Properties predicted by machine learning for real and hypothetical materials:

According to ML-r2SCAN+rVV10 shifted to the HSE06 gap, triclinic Ag4TiO4 (silver titanium oxide) (P-1, no. 2) has an absorption threshold for vertical transitions at α = 10 μm⁻¹ of 3.06 eV.